Neural-network predictions for real and hypothetical materials (not simulated directly).

According to ML-r2SCAN+rVV10, MnF₂(110)/Y₂Ge₂O₇(001) (remark: this method failed a lab check) has a work of separation of 1.1 J/m². At the ML-r2SCAN+rVV10 level, P4/nmm SrHBr(001) on R-3c Al2O3(0001), fit 2 (remark: this method failed a lab check) shows a work of separation of 0.5 J/m². At the ML-r2SCAN+rVV10 level, I-42m Cu2WS4(001) on Fm-3m Au(110) (remark: this method failed a lab check) shows a work of separation of 0.8 J/m². At the ML-r2SCAN+rVV10 level, RbF(100)/PaN(100) (remark: this method failed a lab check) shows a work of separation of 0.8 J/m². According to ML-r2SCAN+rVV10, monoclinic HfO₂(101̄)/PrOF(101) [P4/nmm] (remark: this method failed a lab check) has a work of separation of 2.0 J/m². At the ML-r2SCAN+rVV10 level, R-3c IrF3(10-11) on P21/c TaON(100) (remark: this method failed a lab check) shows a work of separation of 1.9 J/m². At the ML-r2SCAN+rVV10 level, NbAu₂(112̄0)/Ta₃Al₂C(110) (remark: this method failed a lab check) shows a work of separation of 4.1 J/m². At the ML-r2SCAN+rVV10 level, Mg₂GeO₄(111)/Bi₂O₂Se(101) (remark: this method failed a lab check) shows a work of separation of 1.8 J/m². At the ML-r2SCAN+rVV10 level, I-4 ZnAl2Se4(100) on P42/mnm TiO2(100) (remark: this method failed a lab check) shows a work of separation of 0.4 J/m². At the ML-r2SCAN+rVV10 level, B₆As(0001)/Zr₃GeO₈(001) (remark: this method failed a lab check) shows a work of separation of 2.7 J/m². According to ML-r2SCAN+rVV10, GaP(110)/Bi₂Sn₂O₇(110) (remark: this method failed a lab check) has a work of separation of 0.8 J/m². According to ML-r2SCAN+rVV10, Pm-3m Ca3PN(110) on Fd-3m Ge(100) (remark: this method failed a lab check) has a work of separation of 1.6 J/m². At the ML-r2SCAN+rVV10 level, Ag₂BaS₂(0001)/rhombohedral InSe(0001) (remark: this method failed a lab check) shows a work of separation of 0.5 J/m². According to ML-r2SCAN+rVV10, K₂HgO₂(001)/RuSi(110) (remark: this method failed a lab check) has a work of separation of 0.5 J/m². According to ML-r2SCAN+rVV10, SrTiN₂(001)/HfSe₃(001) (remark: this method failed a lab check) has a work of separation of 0.6 J/m². At the ML-r2SCAN+rVV10 level, F-43m CuI(110) on P63mc AlN(11-20) (remark: this method failed a lab check) shows a work of separation of 0.5 J/m². According to ML-r2SCAN+rVV10, LiGa(100)/RuTe₂(100) (remark: this method failed a lab check) has a work of separation of 1.4 J/m². At the ML-r2SCAN+rVV10 level, Fm-3m HoN(100) on 4H SiC(11-20) (remark: this method failed a lab check) shows a work of separation of 1.9 J/m². At the ML-r2SCAN+rVV10 level, InGaSb₂(100) [zincblende (110)]/cubic La(111) (remark: this method failed a lab check) shows a work of separation of 2.0 J/m². At the ML-r2SCAN+rVV10 level, VIr₃(110)/Zn₂SnO₄(100) [spinel (110)] (remark: this method failed a lab check) shows a work of separation of 2.8 J/m². According to ML-r2SCAN+rVV10, KNbO₃(010)/zinc-blende MgS(110), coincidence cell 2 (remark: this method failed a lab check) has a work of separation of 1.2 J/m². At the ML-r2SCAN+rVV10 level, ZrW₂(100)/triclinic HfZrO₄(110) [baddeleyite (110)], coincidence cell 3 (remark: this method failed a lab check) shows a work of separation of 2.6 J/m². At the ML-r2SCAN+rVV10 level, Hf₅Te₄(100)/InN(112̄0) (remark: this method failed a lab check) shows a work of separation of 1.3 J/m². According to ML-r2SCAN+rVV10, Fd-3m MgAl2O4(111) on P63mc BeO(10-10) (remark: this method failed a lab check) has a work of separation of 2.0 J/m².